{"formula": "NiCu5Au4", "sg": "P4/mmm", "xc": "ML-r2SCAN meta-GGA", "interband ε2 (0.5 eV)": 77}
{"formula": "tetragonal Rh2RuTa3", "sg": "P4/mmm, no. 123", "xc": "ML-r2SCAN meta-GGA", "interband ε2 (0.5 eV)": 70}
{"formula": "tetragonal Ag4Au5Mn", "sg": "P4/mmm, no. 123", "xc": "ML-r2SCAN meta-GGA", "interband ε2 (0.5 eV)": 86}
{"formula": "Zr4PdPt", "sg": "P4/mcc", "xc": "ML-r2SCAN meta-GGA", "interband ε2 (0.5 eV)": 116}
{"formula": "orthorhombic AgBiCaSr", "sg": "Amm2, no. 38", "xc": "ML-r2SCAN meta-GGA", "interband ε2 (0.5 eV)": 7.5}
{"formula": "orthorhombic Al5Mo6Ti4", "sg": "Pmmm, no. 47", "xc": "ML-r2SCAN meta-GGA", "interband ε2 (0.5 eV)": 98}
{"formula": "tetragonal Ge6Sc3Ta4V2", "sg": "P4/mbm, no. 127", "xc": "ML-r2SCAN meta-GGA", "interband ε2 (0.5 eV)": 52}
{"formula": "tetragonal CaZn11", "sg": "I41/amd, no. 141", "xc": "ML-r2SCAN meta-GGA", "interband ε2 (0.5 eV)": 62}
{"formula": "tetragonal Al4Ir3ScSr2", "sg": "I-42m, no. 121", "xc": "ML-r2SCAN meta-GGA", "interband ε2 (0.5 eV)": 67}
{"formula": "orthorhombic AlRhTa", "sg": "Pnma, no. 62", "xc": "ML-r2SCAN meta-GGA", "interband ε2 (0.5 eV)": 53}
{"formula": "tetragonal CoMn4Mo5", "sg": "P4/mmm, no. 123", "xc": "ML-r2SCAN meta-GGA", "interband ε2 (0.5 eV)": 90}
{"formula": "La8In5As", "sg": "I-4", "xc": "ML-r2SCAN meta-GGA", "interband ε2 (0.5 eV)": 54}